Estimates for ideal, clean interfaces

## Rh(111)/Ni2Si(100) (Co2Si type) interface
ML-r²SCAN+rVV10 results
remark: this method has passed no lab check, and failed one on pairs that react
work of separation (WoS): 4.3 J m⁻²

## AlN(0001)A (P6_3mc)/HfO2(111) (Fm-3m) stack
ML-r²SCAN+rVV10 results
work of interfacial separation: 2.64 J m⁻²